compound & symmetry & system & method & remark & ionisation energy [eV] \\
\hline
orthorhombic Zn$_{2}$BaO$_{3}$ & Immm & (011) facet, from the bulk band edges & ML-hybrid DFT (HSE06) & - & 3.74 \\
hexagonal Sr$_{3}$BO$_{3}$P & P6$_{3}$/mmc & (10$\bar{1}$1) facet, from the bulk band edges & ML-hybrid DFT (HSE06) & - & 3.14 \\
TlSn2Br5 & I4/mcm & (101) surface, from the bulk band edges & ML-r²SCAN+rVV10 & - & 6.45 \\
tetragonal InNi$_{2}$Hf$_{2}$Sb & I$\bar{4}$2d & (001) facet, from the bulk band edges & ML-hybrid DFT (HSE06) & - & 4.36 \\
rhombohedral HoRbSe$_{2}$ & R$\bar{3}$m & (0001) facet, from the bulk band edges & ML-r²SCAN+rVV10 & 4f levels left out & 1.76 \\
Sr2InGaSe5 & Cmc21 & (010) surface, from the bulk band edges & ML-DFT (r2SCAN) & - & 6.25 \\
Ba3Si6O12N2 & R-3 & (0001) surface, from the bulk band edges & ML-hybrid DFT (HSE06) & - & 4.90 \\
monoclinic NaDyC$_{2}$O$_{6}$ & C2/c & (11$\bar{1}$) facet, from the bulk band edges & ML-DFT (r2SCAN) & 4f levels left out & 7.21 \\
orthorhombic VMg$_{2}$BiO$_{6}$ & Cmcm & (221) facet, from the bulk band edges & ML-hybrid DFT (HSE06) & - & 7.87 \\
hexagonal Bi$_{3}$TeO$_{9}$B & P6$_{3}$ & (10$\bar{1}$0) facet, from the bulk band edges & ML-DFT (r2SCAN) & - & 6.44 \\
tetragonal Co$_{2}$NaO$_{4}$ & I4$_{1}$/amd & (101) facet, from the bulk band edges & ML-DFT (r2SCAN) & - & 4.41 \\
monoclinic BiMgSr$_{2}$Cs$_{2}$As & P2/c & (110) facet, from the bulk band edges & ML-hybrid DFT (HSE06) & - & 2.23 \\